| crystal | symmetry | method | estimated band gap [eV] |
|---|---|---|---|
| C₁₁H₉F₂NO₂ | No. 2 | ML-r²SCAN+rVV10 | 3.04 |
| Li4Al20O31 | R3 | ML-DFT (r2SCAN) | 4.50 |
| CaPt₈Cu₁₈Pd₄Zn | No. 123 | ML-DFT (r2SCAN) | 0.00 |
| Am₂N₂Br | No. 12 | ML-DFT (r2SCAN) | 0.00 |
| BaCd₂MoPbO₈ | No. 15 | ML-r²SCAN+D4 | 1.82 |
| TiPd₂Cu | No. 119 | ML-DFT (r2SCAN) | 0.00 |
| BiLa₂AlO₆ | No. 216 | ML-r²SCAN+U+rVV10 | 3.12 |
| CH₇N₇O₄ | No. 137 | ML-r²SCAN+rVV10 | 3.42 |